Surrogate-model predictions for possibly hypothetical materials.

CaDy$_{4}$SnS$_{8}$ [P$\bar{3}$m1, #164] by ML-r2SCAN meta-GGA -> bulk modulus B$_{0}$ 64 GPa
KPO3 [P21/c] by ML-r2SCAN meta-GGA -> bulk modulus B$_{0}$ 28.6 GPa